Calculated results with some random noise added

Crystal  Symmetry  Case  Theory  Binding energy (positive if they attract) (Fermi level at mid-gap) [eV]
alpha-Al₂O₃  R-3c  nitrogen incorporated on the oxygen sublattice complexed with yttrium incorporated on the aluminum sublattice  approximate DFT-HSE06  -0.35